Estimates for ideal, clean interfaces

{"compound": "Nb₃Al₂C (110) on an AlB2-type YSi₂ (11-20) substrate", "method": "ML-r²SCAN+rVV10", "interfacial work of separation [J/m²]": 2.68}
{"compound": "RuSb₂ (010) on a NaCl (110) substrate", "method": "ML-r²SCAN+rVV10", "interfacial work of separation [J/m²]": 0.26}
{"compound": "Pt₃Si (10-1) on a MnGa (001) substrate", "method": "ML-r²SCAN+rVV10", "interfacial work of separation [J/m²]": 4.04}
{"compound": "ZrRh₃ (110) on a Ca₃WO₆ (10-1) substrate", "method": "ML-r²SCAN+rVV10", "remark": "this method failed a lab check: work of separation", "interfacial work of separation [J/m²]": 2.1}
{"compound": "Ti₅Te₄ (100) on a KAgO (101) substrate", "method": "ML-r²SCAN+rVV10", "remark": "this method failed a lab check: work of separation", "interfacial work of separation [J/m²]": 0.72}
{"compound": "SrAg₅ (0001) on a ThN (111) substrate", "method": "ML-r²SCAN+rVV10", "interfacial work of separation [J/m²]": 2.41}
{"compound": "Fm-3m Ca(110) on P4132 Mo3Al2C(110)", "method": "ML-r²SCAN+rVV10", "interfacial work of separation [J/m²]": 2.52}
{"compound": "ZrRh₃ (111) on a Pt₂B (0001) substrate", "method": "ML-r²SCAN+rVV10", "interfacial work of separation [J/m²]": 4.2}
{"compound": "Im-3m Fe(111) on P21/m NbSe3(10-1)", "method": "ML-r²SCAN+rVV10", "interfacial work of separation [J/m²]": 1.73}
{"compound": "LaRu₂ (111) on a K₂MgH₄ (001) substrate", "method": "ML-r²SCAN+rVV10", "remark": "this method failed a lab check: work of separation", "interfacial work of separation [J/m²]": 0.7}
{"compound": "Pnma Nb2C(201) on Pnma SrCaGe(100)", "method": "ML-r²SCAN+rVV10", "remark": "this method failed a lab check: work of separation", "interfacial work of separation [J/m²]": 1.59}
{"compound": "VB₂ (10-11) on a ThGe (100) substrate", "method": "ML-r²SCAN+rVV10", "interfacial work of separation [J/m²]": 2.19}
{"compound": "CaMgC₂O₆ (10-14) on a ferroelectric orthorhombic HfO₂ (100) substrate", "method": "ML-r²SCAN+rVV10", "interfacial work of separation [J/m²]": 1.04}
{"compound": "MgAg (100) on a Sn (110) substrate", "method": "ML-r²SCAN+rVV10", "interfacial work of separation [J/m²]": 1.53}
{"compound": "P63/mmc Tc(0001) on Fm-3m Pt(100)", "method": "ML-r²SCAN+rVV10", "interfacial work of separation [J/m²]": 5.22}
{"compound": "Cd (0001)/BaSO₄ (100)", "method": "ML-r²SCAN+rVV10", "remark": "this method failed a lab check: a work of adhesion's change between two substrates", "interfacial work of separation [J/m²]": 0.36}
{"compound": "Na₂PtO₂ (011) on a BAsO₄ (100) substrate", "method": "ML-r²SCAN+rVV10", "interfacial work of separation [J/m²]": 0.72}
{"compound": "Ti₅Si₃ (10-10) on a TlI (001) substrate", "method": "ML-r²SCAN+rVV10", "remark": "this method failed a lab check: work of separation", "interfacial work of separation [J/m²]": 1.41}
{"compound": "Ag₃PS₄ (010) on a CaMg₂As₂ (0001) substrate", "method": "ML-r²SCAN+rVV10", "interfacial work of separation [J/m²]": 0.71}
{"compound": "I4/m Nb5Te4(100) on Ama2 Sr2GeSe4(010)", "method": "ML-r²SCAN+rVV10", "remark": "this method failed a lab check: work of separation", "interfacial work of separation [J/m²]": 0.6}
{"compound": "Cu₃Al (001) on a MgPdF₆ (0001) substrate", "method": "ML-r²SCAN+rVV10", "remark": "this method failed a lab check: work of separation", "interfacial work of separation [J/m²]": 4.6}
{"compound": "VRh₃ (111) on a TaBO₄ (110) substrate", "method": "ML-r²SCAN+rVV10", "remark": "this method failed a lab check: work of separation", "interfacial work of separation [J/m²]": 2}
{"compound": "Cs (100) on a TaNi₃ (010) substrate", "method": "ML-r²SCAN+rVV10", "interfacial work of separation [J/m²]": 1.37}
{"compound": "Pa (110) on a MnIr (112) substrate", "method": "ML-r²SCAN+rVV10", "interfacial work of separation [J/m²]": 4.58}
{"compound": "Pd (111) on a Hf₂Ge (112) substrate", "method": "ML-r²SCAN+rVV10", "interfacial work of separation [J/m²]": 4.63}
{"compound": "Cu₃Au (100) on a PbSe (110) substrate", "method": "ML-r²SCAN+rVV10", "remark": "this method failed a lab check: work of separation", "interfacial work of separation [J/m²]": 1.42}
{"compound": "Pnna BiTaO4(010) on R-3m LiCoO2(0001)", "method": "ML-r²SCAN+rVV10", "interfacial work of separation [J/m²]": 1.55}
{"compound": "V₅Si₃ (100) on a NiSb₂ (101) substrate", "method": "ML-r²SCAN+rVV10", "interfacial work of separation [J/m²]": 3.06}
{"compound": "Re (10-10) on a TaB (111) substrate", "method": "ML-r²SCAN+rVV10", "interfacial work of separation [J/m²]": 5.42}
{"compound": "trigonal GeO₂ (10-11) on a trigonal SiO₂ (10-11) substrate", "method": "ML-r²SCAN+rVV10", "interfacial work of separation [J/m²]": 3.53}
{"compound": "Pt₂Si₃ (0001) on a Ni₃Si (110) substrate", "method": "ML-r²SCAN+rVV10", "interfacial work of separation [J/m²]": 4.31}
{"compound": "P4/nmm Ta2Se(001) on Pm-3m Fe4N(100)", "method": "ML-r²SCAN+rVV10", "interfacial work of separation [J/m²]": 1.73}